Approximate values: calculated results with some random noise added.

For nitrogen occupying Ge or Si lattice sites at the interface of germanium on (111)-oriented silicon (1.95×10¹⁴/cm²) (remark: another sort of site lies lower), the approximate r2SCAN meta-GGA E(impurity in Ge) − E(impurity in Si) is 0.6 eV.
In the case of substitutional Al on Ge or Si sites at the Si/Si₀.₇₅Ge₀.₂₅(001) heterointerface (1.66×10¹⁴/cm²) (remark: the alloy is an ordered stand-in), the dopant energy in bulk Si relative to bulk Si₀.₇₅Ge₀.₂₅ from approximate HSE06 hybrid DFT is about 0.21 eV.
Note that the approximate HSE06 hybrid DFT energy to move the dopant from the silicon interior to the Si₀.₅Ge₀.₅ interior for Pb in place of Ge or Si at the interface of Si0.5Ge0.5 on Si(111) (1.95×10¹⁴ per cm²) (remark: the alloy is an ordered stand-in) is about 0.1 eV.
What does approximate r2SCAN meta-GGA give for the energy to move the dopant from the silicon interior to the Si₀.₇₅Ge₀.₂₅ interior of the Si₀.₇₅Ge₀.₂₅/Si(001) heterojunction with Na incorporated interstitially at the interface (1.69×10¹⁴/cm²) (remark: the alloy is an ordered stand-in)? -0.12 eV.
For a system consisting of the AlAs/GaAs(001) heterojunction with an interfacial Sb_As defect (1.56×10¹⁴/cm²), the approximate r2SCAN meta-GGA ΔE for solute transfer (bulk GaAs → bulk AlAs) is about 0.22 eV.
As for zinc occupying Ge or Si lattice sites at the interface of Si₀.₇₅Ge₀.₂₅ on (001)-oriented silicon (1.69×10¹⁴/cm²) (remark: the alloy is an ordered stand-in), the energy to move the dopant from the silicon interior to the Si₀.₇₅Ge₀.₂₅ interior with approximate r2SCAN meta-GGA comes out at about -0.23 eV.
For tellurium occupying Ge or Si lattice sites at the interface of germanium on (001)-oriented silicon (1.69×10¹⁴/cm²), the E(impurity in Ge) − E(impurity in Si) at the approximate r2SCAN meta-GGA level of theory is 0.07 eV.
For C in place of As or P at the interface of In0.5Ga0.5As on InP(001) (1.43×10¹⁴ per cm²), the ΔE for solute transfer (bulk InP → bulk In₀.₅Ga₀.₅As) expected from approximate r2SCAN meta-GGA is about -0.28 eV.
The short answer is that the approximate HSE06 hybrid DFT energy to move the dopant from the silicon interior to the Si₀.₅Ge₀.₅ interior for the Si₀.₅Ge₀.₅/Si(001) heterojunction with F incorporated interstitially at the interface (1.69×10¹⁴/cm²) (remark: the alloy is an ordered stand-in) is about 0.10 eV.
Approximate r2SCAN meta-GGA ΔE for solute transfer (bulk GaAs → bulk Al₀.₅Ga₀.₅As) for Sn_Al or Sn_Ga at the Al₀.₅Ga₀.₅As/GaAs(001) interface (1.56×10¹⁴/cm²): 0.01 eV.
